Surrogate-model predictions

Q: What does ML-r2SCAN+rVV10 give for the (011) surface plane of monoclinic Ta2SiO7 in P2/c?
A: The surface energy σ is 1.24 J m-2.

Task: estimate the ML-r2SCAN result for an amorphous SiO2/HfO2 stack with an oxide layer whose cations are 50% barium and 50% indium at a combined areal density of 3.6×10¹⁴ cm⁻² (remark: a learned potential made the glass; this method failed a lab check; the HfO2 is largely crystalline).
Answer: ΔVth -0.909 V

Q: What does ML-r2SCAN+rVV10 give for PSeBr in P21/m?
A: The mh* is 0.88 m0.

Q: What does ML-r2SCAN give for the neutral nickel vacancy (V(Ni)) in orthorhombic Sc6Ni5Pd in Cmmm (μ_Ni at the Ni-rich limit)?
A: The formation energy E_f is 1.10 eV.

Task: estimate the ML-r2SCAN+rVV10 result for triclinic RbNa2Ge3Sb3 in P-1.
Answer: mh* 0.66 m0

Q: What does an ML model of the study of adsorption in HSE06+D4 (starting from r2SCAN's structures) give for the (11-20) surface plane of trigonal Mn2Ru3Ge in P-3m1?
A: The CO adsorption energy (HSE06+D4) is -2.54 eV.

Task: estimate the ML-HSE06 result for the (01-1) surface of BiPS2 in P-1 (from the bulk band edges).
Answer: VBM depth below vacuum 5.78 eV

Task: estimate the ML-r2SCAN result for FrCeF5 in P21/c.
Answer: mh* 11.1 m0

Q: What does ML-r2SCAN give for a neutral O vacancy in TaPaO5 in Cc (O-rich)?
A: The formation energy E_f is 5.70 eV.

Task: estimate the ML-r2SCAN+rVV10 result for amorphous yttrium titanium hafnium oxide (Ti/(Y+Ti+Hf) = 0.32, Hf/(Y+Ti+Hf) = 0.2) (remark: a learned potential made the glass).
Answer: material density 5.76 g/cc

Task: estimate the ML-r2SCAN result for elpasolite Rb2NaHoF6.
Answer: mh* 7.6 m0

Q: What does ML-r2SCAN+rVV10 with HSE06 band edges give for I4/mmm La2BiO2(103) on P63/mmc K3P(10-10) (remark: this method failed a lab check)?
A: The barrier height ΦBn is 0.21 eV.